# Output of a DFT surrogate

compound	functional	remark	electron barrier [eV]
cubic NiAl(110) on an orthorhombic Si2N2O(100) substrate	ML-r2SCAN+rVV10 with HSE06 band edges	this method failed a lab check	3.89